ML estimates (not simulated directly):

We ran ML-r2SCAN+rVV10 with HSE06 band edges on the point defect Pb_Tl in Tl2Na3Br9 in P-3m1, No. 164 (remark: further charges may be stable) and found that its (0/-1) charge transition level above the VBM is 1.48 eV. When the point defect C_O in GaCuSr2O3S in P4/nmm, No. 129 is calculated with ML-HSE06 hybrid DFT (remark: further charges may be stable), the (0/-1) charge transition level above the VBM is 1.03 eV. We ran ML-r2SCAN with HSE06 band edges on the point defect Ho_S in Lu2Ho4S3O6 in P-3m1, No. 164 (remark: further charges may be stable; 4f levels left out) and found that its (0/-1) charge transition level above the VBM is 3.36 eV. When the point defect C_O in NaNO in P2_1/c, No. 14 is calculated with ML-DD-RSH-CAM (remark: further charges may be stable), the (0/-1) charge transition level above the VBM is 5.62 eV. We ran ML-DD-RSH-CAM on the point defect H_i in NbK3Se4 in Pnma, No. 62 (remark: further charges may be stable) and found that its (0/-1) charge transition level above the VBM is 2.41 eV. We ran ML-DD-RSH-CAM on the point defect V_Sb in CuKRb4Sb2 in R-3m, No. 166 (remark: further charges may be stable) and found that its (0/-1) charge transition level above the VBM is 2.23 eV. We ran ML-r2SCAN with HSE06 band edges on the point defect Cl_O in CaAs2O6 in P-31m, No. 162 (remark: further charges may be stable) and found that its (0/-1) charge transition level above the VBM is 4.71 eV. We ran ML-DD-RSH-CAM on Li on Mg's site in MgCdSn2As4 in I-4 (remark: further charges may be stable) and found that its (0/-1) charge transition level above the VBM is 0.00 eV. When the point defect Mg_Sn in Sn2MgO5 in Cmcm, No. 63 is calculated with ML-r2SCAN with HSE06 band edges (remark: further charges may be stable), the (0/-1) charge transition level above the VBM is 1.63 eV. When the point defect V_Li in LiBTe2 in I-42d, No. 122 is calculated with ML-HSE06 hybrid DFT (remark: further charges may be stable), the (0/-1) charge transition level above the VBM is 0.11 eV. When Ca on Se's site in MgCaSe2 in P3m1 is calculated with ML-r2SCAN+rVV10 with HSE06 band edges (remark: further charges may be stable), the (0/-1) charge transition level above the VBM is 3.23 eV. When the point defect Mg_Zr in Zr7Ba2O16 in R-3, No. 148 is calculated with ML-HSE06 hybrid DFT (remark: further charges may be stable), the (0/-1) charge transition level above the VBM is 1.12 eV. When Be on B's site in KBa2(BO3)Cl2 in R32 is calculated with ML-HSE06 hybrid DFT (remark: further charges may be stable), the (0/-1) charge transition level above the VBM is 1.25 eV. When the point defect H_i in lithium hexafluoroantimonate (LiSbF6) in R-3, No. 148 is calculated with ML-r2SCAN with HSE06 band edges (remark: further charges may be stable), the (0/-1) charge transition level above the VBM is 6.20 eV. We ran ML-r2SCAN+rVV10 with HSE06 band edges on Li on Cd's site in CdInSbTe in R3m (remark: further charges may be stable) and found that its (0/-1) charge transition level above the VBM is 0.01 eV.